Within ML-r2SCAN with HSE06 band edges, YB2 on GaN(000-1) (remark: this method failed a lab check) is found to have a φBn of -0.28 eV.